A fitted model's guesses for possibly hypothetical materials

[ML-r²SCAN] orthorhombic Sn5Ba3 (space group #63): Re ε_r at 633 nm wavelength = 8.2